These calculated values have been blurred a little, so none is exact.

Result for Cu as an interstitial at the interface of Ge on Si(001) (1.69×10¹⁴ per cm²) (remark: another sort of site lies lower), approximate r²SCAN level, impurity energy at the interface relative to the Ge interior: -0.58 eV.
If you need the association energy (neutral defects, positive if bound) for the aluminum-aluminum pair (Al(Sc)–Al(Sc)) in cubic Sc₂O₃ (Ia3̄), approximate HSE gives about -0.4 eV.
The approximate HSE data give the association energy (neutral defects, positive if bound) for the tantalum-selenium pair (Ta(Mo)–Se(S)) in 2H-MoS₂ as -0.1 eV.
For the lithium-sulfur pair (Liᵢ–S(O)) in beta-Ga₂O₃ (C2/m), we find the approximate HSE (1+/3+) transition level below the conduction band to be 2.7 eV.
Here the transfer energy from bulk Ge to bulk GaAs for interstitial copper at the interface of GaAs grown on (001)-oriented germanium (1.55×10¹⁴ cm⁻²) (remark: another sort of site lies lower) is given by approximate HSE as 0.4 eV.
Note on Ga on Al's site next to Ge on Al's site in wurtzite AlN (P63mc): association energy (neutral defects, positive if bound) with approximate HSE is about 0.47 eV.
Question: For the gallium-carbon pair (Ga(Al)–C(N)) in 2H-AlN, what is the (1-/0) acceptor level above the valence band in approximate HSE? Answer: about 1.9 eV.
Approximate HSE predicts the energy change on moving the impurity from the main interface site to the N site in the second atomic layer of GaN for the AlN/GaN(0001) heterostructure with an interfacial N atom replaced by C (2.85×10¹⁴ cm⁻²) to be about -0.1 eV.
